Surrogate-model predictions

Crystal, Functional, Remark, Separation work [J m⁻²]
Fm-3m CaO(100) on P2/c YTaO4(11-1), ML-r2SCAN+rVV10, -, 1.14
ScAlO₃ (100) (Pnma)/InGaP₂ (112) (P-4m2) [zincblende (110)] interface, ML-r2SCAN+rVV10, -, 0.56
P63/mcm Sc5Ge3(10-10) on Fddd Ag2SO4(011), ML-r2SCAN+rVV10, this method failed a lab check: work of separation, 2.61
ScSe (100) (Fm-3m)/Bi₂Ti₄O₁₁ (100) (C2/c) interface, ML-r2SCAN+rVV10, this method failed a lab check: work of separation, 0.6